We used a machine-learned model to estimate what the named method would give for every value below; these are not calculations or measurements. Some random noise has been added.

Modelling one Cr atom in place of a host Si atom adjacent to one La atom in place of a host N atom in orthorhombic Si2N2O with surrogate HSE06, one finds that the neutral binding energy (referenced to the two isolated neutral defects, positive if pairing is favoured) is 2.6 eV.
Checked the surrogate HSE06 pairwise binding energy for crystalline InGaZnO4, with Ga and Zn ordered in rows with As at a site normally held by O sitting right next to a single Au interstitial (remark: all defects neutral) and got 0.6 eV.
For N substituting for Ge paired with P at a site normally held by Ge at nearest-neighbour distance in SiGe, ordered as zinc blende (the real alloy is random), the surrogate HSE06 pair stabilization energy (energy saved by combining two neutral defects into a neutral complex) is about 0.46 eV.
With exchange and correlation described by surrogate HSE06, the neutral-pair binding energy for an extra S atom between lattice sites and the Li_i defect in adjacent positions in the silicon lattice is 0.6 eV.
For a system consisting of Si2N2O(110) (sinoite structure) covered first with 6.9e14 atoms/cm² of Cl and then with Pt(001) (remark: this method failed its lab check), the surrogate r2SCAN+rVV10 work of separation (relaxed separated slabs minus the joined interface, per unit area, with the impurity on its preferred side) is 0.6 J/m².
[surrogate HSE06] The pair binding energy (neutral charge states, negative if unbound) for the first-neighbour pair formed by Zr at a site normally held by In and substitutional Bi on the In site in In2O3 is 1.1 eV.
Applied to rock salt-type LiF(001) coated with Ru(0001), with 6.9 atoms of Si per square nanometre at the boundary (remark: this method failed a lab check: a work of adhesion's change between two substrates), surrogate r2SCAN+rVV10 gives the work of adhesion (energy per area to part the interface into relaxed surfaces, leaving the impurity where the energy is lower) as 0.3 J/m2.
Result for substitutional Te on the Ge site at the boundary between Ge(111) and a film of TaGe2 (remark: an idealized interface), surrogate r2SCAN level, bulk-to-interface segregation energy: -2.7 eV.
With the surrogate HSE06 functional, the neutral complex binding energy for the Hf_i defect in the first coordination shell of an extra C atom between lattice sites in hexagonal La2O3 works out to 3.7 eV.
In the surrogate HSE06 description of a defect pair in cuprite Cu2O with Al at an interstitial site next to an extra Pt atom between lattice sites (remark: all defects neutral), the binding energy is about 2.81 eV.
For the Li_i defect at the interface of Ge(111) with an overlayer of Li (remark: an idealized interface), we find the surrogate r2SCAN segregation energy (energy change on moving the dopant from inside the semiconductor to its most stable interface site) to be about -0.3 eV.
The surrogate r2SCAN+rVV10 data give the relaxed separation work for Ag(111) on rock salt-type TiN(001) with F at a dose of 1.1e15 cm^-2 between them (remark: this method has passed no lab check, and failed one on pairs that react) as 1.4 J/m2.
Surrogate HSE06 puts the neutral-interstitial binding energy for the Zr_i defect added to the Se3V complex in germanium at 2.3 eV.
